Machine-learning estimates, not calculations

## Pm-3m TiIr3(110) on Fm-3m Co2FeAl(110)
ML-r2SCAN+rVV10 results
work of separation: 5.05 J/m²

## Pnma PdSi(011) on P63/mmc Cr2AlC(0001)
ML-r2SCAN+rVV10 results
work of separation: 3.62 J/m²

## Im-3m Ta(100) on P4/mmm BaNb4O6(001)
ML-r2SCAN+rVV10 results
work of separation: 2.45 J/m²

## Zr3O (0001) grown on Bi2Se3 (0001)
ML-r2SCAN+rVV10 results
remark: this method failed a lab check: work of separation
work of separation: 2.62 J/m²